Estimated by a model fitted to DFT

monoclinic zirconia, C_O-Li_i associate / ML-predicted HSE (remark: shallow levels aren't counted) / (7+/5+) transition level below the conduction band 2.9 eV